Ca60B17Sr16Hf7 glass | ML-DFT-r2SCAN (remark: a learned potential made the glass) | density 2.35 g/cm3